These notes report only estimates from a machine-learned model of what the named methods would give, not calculations or measurements. Some random noise has been added.

Note on a complex of one vacancy and three N on adjoining lattice sites in silicon after capturing a single Pd interstitial: interstitial detachment energy (cost of moving the added interstitial far from the cluster, all species neutral) with surrogate HSE06 is 1.6 eV.
Note that the surrogate HSE06 pair binding energy for W substituting for Ge next to a single S interstitial in SiGe (remark: all defects neutral) is 1.2 eV.
For a system consisting of the Zr interstitial at the plane of contact between Li and Si(001) (remark: an idealized interface), the surrogate r2SCAN interface segregation energy (lowest-energy interface site minus semiconductor bulk site) is -0.5 eV.
According to surrogate HSE06, the pairing energy (isolated neutral defects minus neutral pair, positive if bound) for an extra vanadium atom on the monolayer and Y occupying one W site on neighbouring sites in monolayer WS2 equals about 2.3 eV.
Going by surrogate HSE06, the interstitial-to-cluster binding energy for the defect in Si made by adding an extra H atom between lattice sites to a vacant site bordered by two Se in substitutional positions (remark: all defects neutral) should be 2.64 eV.
Surrogate r2SCAN | an extra N atom between lattice sites at an interface site in the Mo3Ge/Ge(001) stack (remark: an idealized interface) | interfacial segregation energy | -2.2 eV
The surrogate r2SCAN+rVV10 value of the film-substrate work of separation (including relaxation, with the impurity remaining on the surface where it is more stable) for the interface between Cu(111) and B-ended MgB2(10-14) (aluminium diboride structure) containing H at a dose of 8.7e14 cm^-2 (remark: this method has passed no lab check, and failed one on pairs that react) is 1.67 J/m2.
The pair binding strength (energy by which the neutral pair lies below its separate neutral constituents) that surrogate HSE06 assigns to a defect pair in zinc-blende GaSb with the Pd_i defect next to the Cl_Sb substitutional defect is 0.8 eV.
For the Cr(110)/YSi(111) (CrB structure) boundary decorated with 3.7 atoms/nm² of C (remark: not checked against measurements), the surrogate r2SCAN separation energy per unit area (after relaxation, impurity kept on the side that minimizes the energy) is 2.9 J/m2.
Surrogate r2SCAN | Pd(001) in contact with W-ended CuAl2-type W2B(001) across an interface containing 2/3 ML of C (remark: not checked against measurements) | work of separation | 3.2 J/m2
We consider silicon containing Li at an interstitial site and one Pt atom in place of a host Si atom as nearest neighbours, for which the surrogate HSE06 neutral complex binding energy is about 1.6 eV.
With surrogate HSE06, the defect-pair binding energy for SiGe (F-43m) with one Ag atom in place of a host Ge atom sitting right next to interstitial Li (remark: all defects neutral) is 1.5 eV.
Within the surrogate r2SCAN approximation, the separation energy per unit area (after relaxation, impurity kept on the side that minimizes the energy) for an interface holding H at 1.00 monolayer coverage between W(110) and TiC(110) (rock salt structure) (remark: not checked against measurements) takes the value 2.64 J/m2.
Note that the surrogate HSE06 binding energy (separated minus paired, all defects neutral) for the first-neighbour pair formed by F substituting for Se and the Pd_i defect in zinc-blende ZnSe is about 1.3 eV.
For Au(001) on rutile-type IrO2(110) with Mn impurities at 5.0e14 cm⁻² trapped beneath the film (remark: not checked against measurements), the relaxed work of separation (impurity left on the energetically preferred surface) expected from surrogate r2SCAN is 1.38 J/m2.
The surrogate r2SCAN value of the minimum segregation energy (interface minus semiconductor interior, at the most favourable site) for an interface between amorphous SiO2 and Si(001) containing one Na atom in an interstitial position (remark: an idealized interface; a learned potential made the glass) is about -3.2 eV.
If surrogate r2SCAN+rVV10 is used for the TiN(001)/LaAlO3(11-20) (rhombohedral perovskite structure) boundary decorated with Mg at 1/4 monolayer coverage (remark: this method failed a lab check: a work of adhesion's change between two substrates), the resulting interfacial work of separation (both surfaces relaxed, impurity retained by the one that binds it more strongly) is about 1.05 J/m².
